| compound | space group | theory | r2SCAN-calculated ε<sub>inf</sub> |
|---|---|---|---|
| Ba2 Cd4 Ce1 S10 Sr2 Th1 | C2/m | ML-r2SCAN meta-GGA | 5.83 |